Surrogate-model predictions for real and hypothetical materials

Q: What does ML-r2SCAN0 give for Gd2Sc6Ta3BiO24 (Cmmm)?
A: The static dielectric constant is 27.8.